Values estimated by a neural network:

formula & symmetry & method & static dielectric constant \\
\hline
Sb2O5 & Cm & ML-r2SCAN & 12.1 \\